# Surrogate-model predictions for possibly hypothetical materials (not first-principles results)

With ML-r2SCAN+U, we obtain for ScNiBiO₄ (C2/c, no. 15) a C33 of 192 GPa.
Calculations on Sr₂TiO(VO₄)₂ (Cc, no. 9) with ML-r2SCAN meta-GGA yield a C33 of 161 GPa.